Machine-learning estimates, not calculations

ML-r2SCAN+rVV10 predicts that R-3m MoB2(01-12) on Pnma Ru2Si(100) has a W_sep of 4.82 J/m².
ML-r2SCAN+rVV10 predicts that the orthorhombic ZrGe2(001)/body-centered cubic Nb(100) interface has a W_sep of 3.49 J/m².
ML-r2SCAN+rVV10 predicts that Ir(111) on Co-ended CoSi(111) (FeSi structure) (remark: this method has passed no lab check, and failed one on pairs that react) has a W_sep of 4.02 J/m².
ML-r2SCAN+rVV10 gives R-3m RbErO2(0001) on R-3m SmSI(0001) a W_sep of 0.28 J/m².
ML-r2SCAN+rVV10 predicts that the monoclinic NbSb2(001)/rhombohedral LaSb5O12(10-14) interface (remark: this method failed a lab check: work of separation) has a W_sep of 2.57 J/m².
ML-r2SCAN+rVV10 gives the trigonal Sc2C(01-11)/tetragonal Sn(101) interface a W_sep of 2 J/m².
ML-r2SCAN+rVV10 gives the cubic LaSb(100)/tetragonal V8N(100) interface a W_sep of 2.44 J/m².
ML-r2SCAN+rVV10 predicts that TiAl(101) on SrF2(111) (fluorite structure) (remark: this method failed a lab check: a work of adhesion's change between two substrates) has a W_sep of 0.49 J/m².
ML-r2SCAN+rVV10 gives a film of AgMg(110) on CaSnO3(001) (orthorhombic perovskite type) (remark: this method failed a lab check: a work of adhesion's change between two substrates) a W_sep of 1.8 J/m².
ML-r2SCAN+rVV10 gives the orthorhombic PdSi(101)/cubic TaC(100) interface a W_sep of 1.92 J/m².
ML-r2SCAN+rVV10 gives the orthorhombic Pb2OClF(010)/tetragonal Cu2ZnSiTe4(001) interface a W_sep of 0.44 J/m².
ML-r2SCAN+rVV10 predicts that the α-Ti3SiC2(0001)/β-DyH2(111) interface has a W_sep of 2.67 J/m².
ML-r2SCAN+rVV10 gives the tetragonal PbF4(001)/NaCl-type LiI(100) interface a W_sep of 0.75 J/m².
ML-r2SCAN+rVV10 gives R-3m NaInSe2(10-14) on P4/nmm LaOBr(001) a W_sep of 0.44 J/m².
ML-r2SCAN+rVV10 gives the B2 LiTl(110)/pyroxene-type BiGaO3(100) interface (remark: this method failed a lab check: work of separation) a W_sep of 1.36 J/m².
ML-r2SCAN+rVV10 gives Pm-3m HfIr3(110) on P4/mbm Ta3B2(100) a W_sep of 6.51 J/m².